Estimated by a model fitted to DFT

We ran estimated HSE06 on the (Vac_Al + Sn_Al) complex in alpha-Al2O3 (R-3c) (remark: shallow levels aren't counted) and found that its donor level (0/+) above E_v is 1.12 eV.
We ran ML-estimated HSE06 on Mg on Ga's site next to Na on Ga's site in wurtzite GaN (P63mc) (remark: shallow levels aren't counted) and found that its double acceptor level (2-/-) above E_v is 1.03 eV.
When the (Zr_Si + Re_Si) complex in sinoite (N2OSi2) is calculated with ML-predicted HSE06 (remark: shallow levels aren't counted), the double donor level (+/2+) above E_v is 0.98 eV.
We ran surrogate HSE06 on interstitial Hf next to interstitial Ni in monoclinic HfO2 (P21/c) (remark: shallow levels aren't counted) and found that its acceptor level (-/0) above E_v is 5.15 eV.
We ran ML-estimated HSE06 on the (Cl_C + As_C) complex in 4H-CSi (P6_3mc) (remark: shallow levels aren't counted) and found that its triple donor level (2+/3+) above E_v is 1.71 eV.
When Y on Si's site next to interstitial Cr in alpha-quartz SiO2 (P3221) is calculated with estimated HSE06 (remark: shallow levels aren't counted), the double donor level (+/2+) above E_v is 0.14 eV.
We ran ML-HSE06 on the (Cl_i + B_Al) complex in AlN (remark: shallow levels aren't counted) and found that its acceptor level (-/0) above E_v is 3.57 eV.
When Se on As's site next to Ti on Ga's site in zinc-blende GaAs (F-43m) is calculated with estimated HSE06 (remark: shallow levels aren't counted), the donor level (0/+) above E_v is 1.33 eV.
When the (Ge_Zr + C_Zr) complex in m-O2Zr is calculated with ML-predicted HSE06 (remark: shallow levels aren't counted), the transition level (6-/4-) above E_v is 5.14 eV.
We ran ML-predicted HSE06 on the (S_O + O_La) complex in rhombohedral AlLaO3 (R-3c) (remark: shallow levels aren't counted) and found that its donor level (0/+) above E_v is 2.37 eV.
When the (F_i + Nb_Ce) complex in fluorite CeO2 is calculated with ML-estimated HSE06 (remark: shallow levels aren't counted), the double donor level (+/2+) above E_v is 0.51 eV.
When the (Li_Zn + As_Te) complex in TeZn is calculated with ML-estimated HSE06 (remark: shallow levels aren't counted), the double acceptor level (2-/-) above E_v is 0.7 eV.